# Properties predicted by machine learning for possibly hypothetical materials

We ran ML-TASK on Ba2VSe4 in P21/m and found that its predicted electronic band gap is 0.40 eV.
We ran ML-r2SCAN on a neutral gallium monovacancy in Zn2Ga2O5 in I4/mmm (μ_Ga at the Ga-rich limit) and found that its energy of formation is 7.03 eV.
When Co and Si on each other's sites in Co3SiC in Pm-3m (charge: 0) is calculated with ML-r2SCAN, the site-exchange energy for two neighboring atoms is 2.49 eV.
When amorphous La58Ti33In6Hf3 oxide is calculated with ML-r2SCAN+rVV10 (remark: a learned potential made the glass), the formation energy per atom (E_form) is -3.57 eV/atom.